- MgAg2GeS4 (Pc): ML-r2SCAN+rVV10 (remark: without LO-TO splitting) highest zone-center phonon frequency 396 cm⁻¹